Co₂Pt₃B (P4/mmm) / ML-HSE06 / predicted energy gap 0.00 eV
LiZnSe(P₂O₇)₂ (P1̄) / ML-r²SCAN+U / ΔEf -2.06 eV/atom
ZrRu deposited on InAs(110) / ML-r²SCAN / interfacial energy γ 0.47 J m⁻²
interface between Tl(0001) and W₂C(111) (ζ-Fe2N type) / ML-r²SCAN+rVV10 (remark: this method failed a lab check) / work of separation W_sep 1.88 J m⁻²